* LaCo4NiPt6 intermetallic (C2/m): ML-r2SCAN meta-GGA estimated band-gap energy 0.00 eV
* TlAgPdBr5 (Amm2): ML-r2SCAN+rVV10 estimated band-gap energy 0.00 eV
* calcium gold phosphide Ca6Au5P (Cmmm): ML-r2SCAN meta-GGA estimated band-gap energy 0.00 eV
* cesium tetraperoxotantalate(V) (I-42m): ML-r2SCAN meta-GGA estimated band-gap energy 3.98 eV
* chromium bismuth telluride Cr4BiTe2 (C2/m): ML-r2SCAN+rVV10 estimated band-gap energy 0.00 eV
* C6H18Cl2CoN18O4 (P1): ML-r2SCAN+rVV10 estimated band-gap energy 1.63 eV
* TiCF7 (Cm): ML-r2SCAN+U+rVV10 estimated band-gap energy 4.25 eV
* cobalt indium oxide Co3In2O8 (C2/m): ML-r2SCAN meta-GGA estimated band-gap energy 0.09 eV
* calcium rhodium germanide CaRh6Ge4 (P-6m2): ML-r2SCAN meta-GGA estimated band-gap energy 0.00 eV
* potassium mercury cadmium fluoride K2HgCdF6 (P21/c): ML-r2SCAN+rVV10 estimated band-gap energy 2.60 eV
* MgCO3·5H2O (P1): ML-r2SCAN+rVV10 estimated band-gap energy 5.25 eV
* WTc intermetallic (Fd-3m): ML-r2SCAN meta-GGA estimated band-gap energy 0.00 eV